Approximate values: calculated results with some random noise added.

Entry for the Ti(Mo) alloy at 550 K: approximate r²SCAN intergranular segregation free energy = -0.34 eV.
Modelling Ag in Ni at 700 K with approximate r²SCAN, one finds that the intergranular segregation free energy is -0.68 eV.
Approximate r²SCAN predicts the intergranular segregation free energy for the Ta(K) alloy at 800 K to be -1.73 eV.
In the case of the Ru(Al) alloy at 600 K, the intergranular segregation free energy from approximate r²SCAN is about -0.5 eV.
This section concerns the Au(Hg) alloy at 650 K, whose intergranular segregation free energy in approximate r²SCAN is -0.38 eV.
The table lists the approximate r²SCAN intergranular segregation free energy for the Al(Pd) alloy at 650 K as about -0.40 eV.
For the intergranular segregation free energy for P in Pd at 400 K, the approximate r²SCAN value is -1.60 eV.
The predicted intergranular segregation free energy for Pd in Mo at 900 K, using approximate r²SCAN, is about -1.20 eV.
The intergranular segregation free energy for the Au(Re) alloy at 400 K, according to approximate r²SCAN, is about -0.1 eV.
For reference, the approximate r²SCAN intergranular segregation free energy for Se dissolved in Co (hcp) at 600 K is about -0.40 eV.
Result for the Ir(Te) alloy at 450 K, approximate r²SCAN level, intergranular segregation free energy: -1.72 eV.
The table lists the approximate r²SCAN intergranular segregation free energy for Re in Mo at 600 K as -0.47 eV.
In the approximate r²SCAN description of the Ni(Y) alloy at 550 K, the intergranular segregation free energy is -1.69 eV.
For the W(Pb) alloy at 650 K, the intergranular segregation free energy expected from approximate r²SCAN is about -2.20 eV.
For reference, the approximate r²SCAN intergranular segregation free energy for Sc in Cu at 850 K is -0.9 eV.
Q: What is the approximate r²SCAN intergranular segregation free energy for the W(Mg) alloy at 900 K? A: about -0.7 eV.
When the Co(B) alloy at 700 K is treated with approximate r²SCAN, the intergranular segregation free energy is about -2.04 eV.
